A fitted model's guesses for possibly hypothetical materials (not simulated directly).

Calculations on amorphous indium tin zinc aluminum oxide (In0.66Sn0.2Zn0.1Al0.04O1.55) with ML-r2SCAN+rVV10 (remark: a learned potential made the glass) yield an E of 112 GPa.
With ML-r2SCAN+rVV10, we obtain for amorphous silicon lanthanum calcium oxide (Si0.66La0.22Ca0.12O1.77) (remark: a learned potential made the glass) an E of 70 GPa.
With ML-r2SCAN+rVV10, we obtain for amorphous SiB0.78N0.659 (ρ = 2.343 g/cm³) (remark: a learned potential made the glass) an E of 150 GPa.
Calculations on amorphous Sb-Si-Te (34 at.% Si and 29 at.% Te, balance Sb) with ML-r2SCAN+rVV10 (remark: a learned potential made the glass) yield an E of 32.9 GPa.
With ML-r2SCAN+rVV10, we obtain for amorphous Fe66B25Li9 oxide (remark: a learned potential made the glass) an E of 81 GPa.
Calculations on amorphous Si31.7Lu5.6O44.5N18.2 with ML-r2SCAN+rVV10 (remark: a learned potential made the glass) yield an E of 113 GPa.
With ML-r2SCAN+rVV10, we obtain for amorphous Se-Ge-S (30 at.% Ge and 26 at.% S, balance Se) (remark: a learned potential made the glass) an E of 14.0 GPa.
Calculations on amorphous Al-C-W (20 at.% C and 5 at.% W, balance Al) with ML-DFT-r2SCAN (remark: a learned potential made the glass; the modulus is about 15% above a fully relaxed glass's) yield an E of 124 GPa.